Machine-learning estimates, not calculations

Compound  Theory  Remark  Result
I-4 Ni3P(110) on Fm-3m Al(110)  ML-r2SCAN+rVV10  -  interface separation energy 2.6 J m-2
ZrAl3 (001) on a PdS (001) substrate  ML-r2SCAN+rVV10  this method failed a lab check: work of separation  interface separation energy 2.73 J m-2
Fdd2 Au2O3(100) on F-43m InSb(110)  ML-r2SCAN+rVV10  -  interface separation energy 3.01 J m-2
Cu (111) on top of MnP-type PdSi (111)  ML-r2SCAN+rVV10  this method has passed no lab check, and failed one on pairs that react  work of interfacial separation per unit area 2.66 J m-2
Pd (111) on a Ta2C (10-10) substrate  ML-r2SCAN+rVV10  -  interface separation energy 5.54 J m-2
Fd-3m ZrMo2(111) on P63/mmc Mo2GaC(0001)  ML-r2SCAN+rVV10  -  interface separation energy 6.33 J m-2
PtCoO2 (0001) on a ZrNi3 (10-10) substrate  ML-r2SCAN+rVV10  -  interface separation energy 5.8 J m-2
P4/nmm AcOCl(001) on P-3m1 CaZn2As2(0001)  ML-r2SCAN+rVV10  -  interface separation energy 0.28 J m-2